Machine-learning estimates, not calculations

BaSrTi2O6 (100) [perovskite (110)]/LiO (11-20) interface / ML-predicted r2SCAN+rVV10 / work of separation 1.94 J/m²
ScPd3 (110)/FeCo (110) interface / ML-predicted r2SCAN+rVV10 / work of separation 3.42 J/m²
ZrNi3 (10-10)/Ga2Te5 (100) interface / ML-predicted r2SCAN+rVV10 (remark: this method failed a lab check: work of separation) / work of separation 2.27 J/m²
HfIr3 (100)/Ba2PdF6 (100) interface / ML-predicted r2SCAN+rVV10 (remark: this method failed a lab check: work of separation) / work of separation 1.8 J/m²
cubic CdS (100)/ScF3 (100) interface / ML-predicted r2SCAN+rVV10 / work of separation 1.14 J/m²
ZnIn2Se4 (100)/AlP (110) interface / ML-predicted r2SCAN+rVV10 / work of separation 0.69 J/m²
P63/mmc Hf(0001) on Pm-3m MgAg(100) / ML-predicted r2SCAN+rVV10 / work of separation 2.74 J/m²
NbP (101)/NdPO4 (010) interface / ML-predicted r2SCAN+rVV10 (remark: this method failed a lab check: work of separation) / work of separation 0.83 J/m²
Fd-3m PrMg2(110) on Pbcn Rh2S3(010) / ML-predicted r2SCAN+rVV10 (remark: this method failed a lab check: work of separation) / work of separation 3.21 J/m²
Cr(110) on BaWO4(001) (scheelite structure) / ML-predicted r2SCAN+rVV10 (remark: this method failed a lab check: a work of adhesion's change between two substrates) / work of separation 1.4 J/m²
Ba2Nb5O9 (001)/PdSe2 (001) interface / ML-predicted r2SCAN+rVV10 (remark: this method failed a lab check: work of separation) / work of separation 1.32 J/m²
CuS2 (100)/SrRuO3 (010) interface / ML-predicted r2SCAN+rVV10 / work of separation 1.59 J/m²
AlGaN2 (100) [wurtzite (11-20)]/WO3 (001) interface / ML-predicted r2SCAN+rVV10 / work of separation 1.11 J/m²
P4/mmm TiAl(101) on P-1 Nb2Se9(010) / ML-predicted r2SCAN+rVV10 (remark: this method failed a lab check: work of separation) / work of separation 2.2 J/m²
I41/amd YSi2(103) on I4/mmm TiH2(101) / ML-predicted r2SCAN+rVV10 / work of separation 1.63 J/m²
Fdd2 Y3Ge5(011) on P42/mnm MoO2(001) / ML-predicted r2SCAN+rVV10 / work of separation 1.89 J/m²
LaH2 (110)/BaNbO3 (100) interface / ML-predicted r2SCAN+rVV10 / work of separation 1.45 J/m²
HfIr3 (100)/Zr3Si (100) interface / ML-predicted r2SCAN+rVV10 / work of separation 5.56 J/m²
Ta2Si (211)/TaN (10-11) [P-6m2] interface / ML-predicted r2SCAN+rVV10 / work of separation 4.56 J/m²
film of Rh (111) on TiB (101) / ML-predicted r2SCAN+rVV10 (remark: this method has passed no lab check, and failed one on pairs that react) / work of separation 4.75 J/m²
RuB2 (110)/Ti2AlC (0001) interface / ML-predicted r2SCAN+rVV10 / work of separation 5.62 J/m²
BiOCl (001)/InSbS3 (001) interface / ML-predicted r2SCAN+rVV10 / work of separation 0.17 J/m²
VB (010)/Na (110) interface / ML-predicted r2SCAN+rVV10 / work of separation 1.49 J/m²
I4/m Nb5Se4(110) on Fm-3m Ni(100) / ML-predicted r2SCAN+rVV10 / work of separation 2.51 J/m²
Ta3B2 (110)/AuSn4 (001) interface / ML-predicted r2SCAN+rVV10 / work of separation 3.06 J/m²
CoB (210)/TbHg (100) interface / ML-predicted r2SCAN+rVV10 / work of separation 3.38 J/m²
TiGa3 (001)/CuSbS2 (001) interface / ML-predicted r2SCAN+rVV10 (remark: this method failed a lab check: work of separation) / work of separation 1.55 J/m²
P42/mnm RuO2(101) on P63/mmc Be(10-10) / ML-predicted r2SCAN+rVV10 / work of separation 3.93 J/m²
TiSb2 (110)/Hf3AlN (001) interface / ML-predicted r2SCAN+rVV10 / work of separation 2.29 J/m²
IrO2 (101)/Ti2N (111) interface / ML-predicted r2SCAN+rVV10 / work of separation 5.55 J/m²
fcc Co (111)/CaCN2 (11-20) interface / ML-predicted r2SCAN+rVV10 (remark: this method failed a lab check: work of separation) / work of separation 0.79 J/m²
Mo (100)/Nb (100) interface / ML-predicted r2SCAN+rVV10 / work of separation 5.3 J/m²